Values estimated by a neural network (not first-principles results)

At the ML-GW (G0W0@r2SCAN) level, beryllium phosphorus nitride (BeP2N4) [P21/m] shows an estimated band gap of 6.14 eV.
According to ML-HSE06, RbK2BiCl6 [R3] has an estimated band gap of 5.17 eV.
According to ML-HSE06, Mg3TcSb4 [Pmn21] has an estimated band gap of 0.00 eV.
According to ML-HSE06, LaHBr2 [P63/mmc] has an estimated band gap of 4.97 eV.
At the ML-HSE06 level, Ni5InSe8 [F-43m] shows an estimated band gap of 0.00 eV.
According to ML-DD-RSH-CAM with spin-orbit coupling, RbMnGaF6 [Pnma] has an estimated band gap of 8.27 eV.
At the ML-DD-RSH-CAM with spin-orbit coupling level, TaNb3V4O20 [Pm] shows an estimated band gap of 4.32 eV.
According to ML-HSE06, Be5Cu2O7 [Cmc21] has an estimated band gap of 3.54 eV.
At the ML-DD-RSH-CAM with spin-orbit coupling level, BeCdAlSi2N5 [P21] shows an estimated band gap of 5.34 eV.
At the ML-GW (G0W0@HSE06) level, NaCuZrS3 [Cmcm] shows an estimated band gap of 1.63 eV.
According to ML-HSE06, Na2I3Br3O16 [P-4] has an estimated band gap of 4.35 eV.
At the ML-HSE06 level, Cs2Rb5O2Cl3 [I4/mmm] shows an estimated band gap of 1.97 eV.